Surrogate-model predictions

## AuSn₄(001) [Ccce]/Cr₂AlC(0001) [P6₃/mmc] junction
ML-r2SCAN+rVV10 results
work of separation: 2.9 J/m²

## P4/mbm Mo3B2(110) on P-62m Pd2Si(10-10)
ML-r2SCAN+rVV10 results
work of separation: 4.2 J/m²

## TaN(10-10) [P-6m2]/PbF₂(111) [Fm-3m] junction
ML-r2SCAN+rVV10 results
remark: this method failed a lab check: work of separation
work of separation: 0.8 J/m²

## P63/mmc Sr(10-11) on P63/mmc Ti(10-11)
ML-r2SCAN+rVV10 results
work of separation: 1.7 J/m²

## ZrH₂(112) [I4/mmm]/Cu₃TaTe₄(110) [P-43m] junction
ML-r2SCAN+rVV10 results
remark: this method failed a lab check: work of separation
work of separation: 1.2 J/m²

## Ta₅B₆(010) [Cmmm]/NaInSe₂(11-20) [R-3m] junction
ML-r2SCAN+rVV10 results
remark: this method failed a lab check: work of separation
work of separation: 1.5 J/m²

## Hf₅Te₄(110) [I4/m]/TaIr₃(100) [Pm-3m] junction
ML-r2SCAN+rVV10 results
work of separation: 2.8 J/m²

## Zr₅Te₄(100) [I4/m]/Bi₂O₂Se(101) [I4/mmm] junction
ML-r2SCAN+rVV10 results
remark: this method failed a lab check: work of separation
work of separation: 0.4 J/m²

## Ir₂Si(001) [Pnma]/SiC₂N₄(110) [Pn-3m] junction
ML-r2SCAN+rVV10 results
remark: this method failed a lab check: work of separation
work of separation: 0.7 J/m²

## MnIr(110) [P4/mmm]/TiAlN₂(110) [P4/mmm] [rock salt (100)] junction
ML-r2SCAN+rVV10 results
work of separation: 2.7 J/m²

## NiS(10-11) [R3m]/BeTe(110) [F-43m] junction
ML-r2SCAN+rVV10 results
remark: this method failed a lab check: work of separation
work of separation: 0.6 J/m²

## AuSn₄(010) [Ccce]/Sc₂C(01-11) [P-3m1] junction
ML-r2SCAN+rVV10 results
work of separation: 1.8 J/m²